These calculated values have been blurred a little, so none is exact

wurtzite GaN (P63mc), interstitial H | approximate HSE06 | E_c − ε(+/−): 0.54 eV
ZB GaAs, arsenic–gallium divacancy | approximate HSE06 | E_c − ε(0/2−): 0.21 eV
h-BN (P63/mmc), N on B's site next to Si on B's site | approximate HSE06 (remark: the host may rearrange around N_B–Si_B(0)) | E_c − ε(+/0): 3.16 eV
low quartz (SiO2), complex of a Sn substitutional on Si and F in an interstitial position | approximate HSE06 (remark: Sn_Si–F_i can rearrange into a lower defect) | E_c − ε(0/−): 6.17 eV
cubic ZnS, complex of an Ag substitutional on Zn and a Cl substitutional on S | approximate HSE06 | E_c − ε(+/0): 2.68 eV
wurtzite ZnO (P63mc), Mg on Zn's site next to Sn on Zn's site | approximate HSE06 (remark: at or just beyond a band edge in HSE06) | E_c − ε(+/0): 0.03 eV
4H-SiC (P63mc), N on C's site next to Si on C's site | approximate HSE06 (remark: at or just beyond a band edge in HSE06) | E_c − ε(2+/+): 2.53 eV
beta-Ga2O3 (C2/m), Cl on O's site next to Zr on Ga's site | approximate HSE06 (remark: the host may rearrange around Cl_O–Zr_Ga(0); at or just beyond a band edge in HSE06) | E_c − ε(2+/0): -0.45 eV
bixbyite In2O3 (Ia-3), complex of a C substitutional on O and a Ge substitutional on In | approximate HSE06 (remark: the host may rearrange around C_O–Ge_In(+5); C_O–Ge_In(+5) may not be converged) | E_c − ε(5+/3+): 0.92 eV
w-AlN, complex of a Be substitutional on Al and a Ti substitutional on Al | approximate HSE06 | E_c − ε(0/−): 1.3 eV
c-Si, complex of a substitutional As dopant and a substitutional S dopant | approximate HSE06 | E_c − ε(+/0): 0.05 eV
monoclinic HfO2 (P21/c), complex of a Ba substitutional on Hf and a C substitutional on O | approximate HSE06 (remark: the host may rearrange around Ba_Hf–C_O(+4); Ba_Hf–C_O(+4) may not be converged) | E_c − ε(4+/2+): 3.59 eV
m-ZrO2, complex of a Nb substitutional on Zr and an O interstitial | approximate HSE06 (remark: Nb_Zr–O_i(-3) is lower with its parts further apart; the host may rearrange around Nb_Zr–O_i(-3)) | E_c − ε(2−/3−): 0.27 eV
sinoite (Si2N2O), oxygen divacancy | approximate HSE06 | E_c − ε(−/2−): 0.76 eV
2H-WS2 (P63/mmc), vacancy of W next to a vacancy of W | approximate HSE06 (remark: v_W–v_W(-2) may not be converged; v_W–v_W(-3) may not be converged) | E_c − ε(2−/3−): 0.35 eV